| Compound | Space group | System | Method | Remark | Result |
|---|---|---|---|---|---|
| ScNbRu2 | Fm-3m | - | ML-r2SCAN+rVV10, from the Fermi surface | - | average plasma frequency 3.04 eV |
| monoclinic Rb3CuF6 | P2_1/c | - | ML-DFT-r2SCAN | - | mh* 40 m0 |
| junction between Si0.71875Ge0.21875Sn0.0625 and In0.25Ga0.75As0.5625Sb0.4375 on Ge(110) | - | - | ML-HSE06 + SOC | this method failed a lab check | CBO (In0.25Ga0.75As0.5625Sb0.4375 − Si0.71875Ge0.21875Sn0.0625) 0.08 eV |
| amorphous B50C46Si4 at 3.021 g/cm³ | - | - | ML-r2SCAN+rVV10 | a learned potential made the glass | Young's modulus of elasticity 525 GPa |
| junction between In0.9375Ga0.0625As and InAs0.5P0.5 on In0.625Ga0.375As(001) | - | - | ML-HSE06 + SOC | this method failed a lab check | CBO (InAs0.5P0.5 − In0.9375Ga0.0625As) 0.24 eV |
| Ca2MgSbAs | Cmc21 | Ta on Ca's site | ML-r2SCAN+rVV10 with HSE06 band edges | further charges may be stable | (+/0) thermodynamic transition level above the valence band edge 0.92 eV |
| junction between AlN and Mg0.125Zn0.875O on ZnO(10−10) | - | - | ML-HSE06 + SOC | this method failed a lab check | CBO (Mg0.125Zn0.875O − AlN) -1.27 eV |
| 1L GaTe/Pb (110) | - | - | ML-r2SCAN+rVV10 with HSE06 band edges | this method failed a lab check | n-type Schottky barrier height 0.43 eV |
| trigonal Sr3CoNb2O9 (01-12) | P-3m1 | - | ML-r2SCAN+U | - | γ_surf 1.02 J/m² |
| junction between Si0.875Sn0.125 and Si0.8125Ge0.0625Sn0.125 on Si0.59375Ge0.40625(001) | - | - | ML-HSE06 + SOC | this method failed a lab check | CBO (Si0.8125Ge0.0625Sn0.125 − Si0.875Sn0.125) 0.02 eV |
| junction between In0.9375Ga0.0625As and AlAs0.25Sb0.75 on GaP0.375Sb0.625(001) | - | - | ML-HSE06 + SOC | this method failed a lab check | CBO (AlAs0.25Sb0.75 − In0.9375Ga0.0625As) 1.02 eV |
| Zr3CoN2O12 | Cm | (100) surface | ML-DFT-PBEsol | - | γ_surf 0.44 J/m² |